Please note that all values here are machine-learned estimates of the indicated method's results, not actual calculations or measurements. Some random noise has been added.

In the case of a defect pair in zinc-blende GaP with Bi occupying one P site next to interstitial Ni, the neutral-state binding energy from ML-estimated HSE06 is -0.1 eV.
ML-estimated HSE06 total cluster binding energy for the vacancy-centred Zn3PV cluster in Ge (Fd-3m) (remark: all defects neutral): about 4.2 eV.
Within the ML-estimated HSE06 approximation, the pair dissociation energy (energy needed to split the neutral pair into isolated neutral defects) for a single B atom replacing Ca adjacent to a vacancy left by a missing Ca atom in CaF2 takes the value about 6.7 eV.
Here the defect binding energy (pair and separate parts all uncharged, positive means bound) for the 1NN complex of P at a site normally held by O with a single Cr atom replacing Ce in CeO2 is given by ML-estimated HSE06 as about 3.6 eV.
For a system consisting of an interface between amorphous Ga0.9Al0.1O1.5 and Si(001) containing an extra Nb atom between lattice sites (remark: an idealized interface; a learned potential made the glass), the ML-estimated r2SCAN bulk-to-interface transfer energy (dopant energy at the best interface site minus that in the semiconductor) is -0.33 eV.
The table lists the ML-estimated HSE06 defect-pair binding energy for the nearest-neighbour configuration of an interstitial S atom and Ag substituting for N in orthorhombic Si2N2O (remark: all defects neutral) as about 4.2 eV.
For a film of Cu(111) on HfSiO4(101) (zircon structure) with C at a dose of 6.9e14 cm^-2 at the interface (remark: this method failed a lab check: a work of adhesion's change between two substrates), the work of separation (relaxed separated slabs minus the joined interface, per unit area, with the impurity on its preferred side) expected from ML-estimated r2SCAN+rVV10 is 0.78 J/m².
For the Cr_i defect adjacent to Cl occupying one Te site in ZnTe (F-43m) (remark: all defects neutral), we find the ML-estimated HSE06 binding energy to be about 0.7 eV.
Within ML-estimated HSE06, the neutral binding energy (referenced to the two isolated neutral defects, positive if pairing is favoured) for Co on the C sublattice immediately neighbouring F on a host lattice site in C comes to 5.44 eV.
We report the ML-estimated HSE06 interstitial binding energy (relative to the existing neutral cluster and a distant neutral interstitial, positive if bound) for the defect in silicon made by adding an extra vanadium atom between lattice sites to a monovacancy with one As substituted in its first shell as 3.3 eV.
